Machine-learning estimates, not calculations

crystal  functional  ideal work of separation [J/m²]
I41/amd WB(112) on Pm-3m LuMg(110)  estimated r²SCAN+rVV10  3.42